Learned estimates of DFT results for real and hypothetical materials (not first-principles results)

compound; space group; theory; result
Cs3TiF7; P4/mbm; ML-r²SCAN; total intensity of the IR-active modes 3322 km/mol
hexagonal Nb₂VB₆; P6/mmm; ML-r²SCAN; λ × ρ_0 8.5 ×10⁻¹⁶ Ω m²